Machine-learning estimates, not calculations

| crystal | space group | case | functional | remark | result |
|---|---|---|---|---|---|
| low quartz (O₂Si) | - | nitrogen in an interstitial position neighboring a magnesium-for-silicon substitution | ML-DFT-HSE06 | shallow levels aren't counted | transition level above valence band (0/-1) 3.01 eV |
| polar orthorhombic HfO₂ | Pca2₁, #29 | tungsten-for-hafnium substitution neighboring a titanium-for-hafnium substitution | ML-estimated DFT-HSE06 | shallow levels aren't counted | transition level above valence band (-1/-2) 4.9 eV |